Surrogate-model predictions

* film of Ca(001) on V₂C(111): ML-estimated r2SCAN+rVV10 (remark: this method has passed no lab check, and failed one on pairs that react) work of separation 2.09 J/m2
* orthorhombic Rh₂O₃(100) with an orthorhombic Pd₇Se₄(100) overlayer: ML-estimated r2SCAN+rVV10 (remark: this method failed a lab check: work of separation) work of separation 1.91 J/m2
* hexagonal InGaO₃(11-20) with a hexagonal InN(11-20) overlayer: ML-estimated r2SCAN+rVV10 work of separation 2.71 J/m2
* P213 OsSi(100) on R-3m YOF(0001): ML-estimated r2SCAN+rVV10 work of separation 0.7 J/m2
* trigonal CaMg₂N₂(10-11) with a tetragonal PtS(101) overlayer: ML-estimated r2SCAN+rVV10 work of separation 1.28 J/m2
* antifluorite Li₂O(111) with a L12 NbIr₃(100) overlayer: ML-estimated r2SCAN+rVV10 (remark: this method failed a lab check: work of separation) work of separation 1.29 J/m2
* trigonal Tm₂O₂S(0001) with a cubic BaS(100) overlayer: ML-estimated r2SCAN+rVV10 work of separation 0.54 J/m2
* trigonal Co₂AlSi₂(01-11) with a hexagonal AlB₂(10-12) overlayer: ML-estimated r2SCAN+rVV10 work of separation 2.53 J/m2
* matlockite-type PbBrF(001) with a monoclinic Ga₂O₃(100) overlayer: ML-estimated r2SCAN+rVV10 work of separation 0.32 J/m2
* Pm-3m ScPd3(110) on Pm-3m NdZn(100): ML-estimated r2SCAN+rVV10 work of separation 3.38 J/m2
* hexagonal Mo₂GaC(10-10) with a cubic V₃Ge(110) overlayer: ML-estimated r2SCAN+rVV10 work of separation 4.13 J/m2
* hexagonal Si₃N₄(10-10) with a triclinic HfZrO₄(001) [baddeleyite (001)] overlayer: ML-estimated r2SCAN+rVV10 work of separation 2.76 J/m2
* monoclinic Sb₂AsS₂(20-1) with an orthorhombic CoB(110) overlayer: ML-estimated r2SCAN+rVV10 (remark: this method failed a lab check: work of separation) work of separation 1.5 J/m2
* cubic ScSe(100) with a tetragonal TiAlN₂(001) [rock salt (100)] overlayer: ML-estimated r2SCAN+rVV10 work of separation 0.93 J/m2
* R-3m Pt3Te4(0001) on Pnma IrSi(011): ML-estimated r2SCAN+rVV10 work of separation 1.13 J/m2
* MoSi2-type OsAl₂(001) with a CrB-type NiB(111) overlayer: ML-estimated r2SCAN+rVV10 (remark: this method failed a lab check: work of separation) work of separation 2.85 J/m2
* P-3m1 Ta2C(01-11) on Fm-3m CoSi2(111): ML-estimated r2SCAN+rVV10 work of separation 3.41 J/m2
* trigonal Mg₃Nb₆O₁₁(01-12) with a body-centered tetragonal In(101) overlayer: ML-estimated r2SCAN+rVV10 (remark: this method failed a lab check: work of separation) work of separation 1.13 J/m2
* P6/mmm TiB2(10-11) on P63/mmc ScTe(10-10): ML-estimated r2SCAN+rVV10 work of separation 1.27 J/m2
* trigonal MgBr₂(0001) with a tetragonal V₅Si₃(100) overlayer: ML-estimated r2SCAN+rVV10 (remark: this method failed a lab check: work of separation) work of separation 0.49 J/m2
* hexagonal Cr₂AlC(0001) with a fcc Th(100) overlayer: ML-estimated r2SCAN+rVV10 work of separation 3.41 J/m2
* skutterudite IrAs₃(110) with a trigonal Te(10-10) overlayer: ML-estimated r2SCAN+rVV10 work of separation 1.34 J/m2
* P4/mbm Ta3B2(111) on R-3m RbNdSe2(10-11): ML-estimated r2SCAN+rVV10 (remark: this method failed a lab check: work of separation) work of separation 1.45 J/m2
* monoclinic As₂Te₃(001) with a β-PbF₂(111) overlayer: ML-estimated r2SCAN+rVV10 work of separation 0.28 J/m2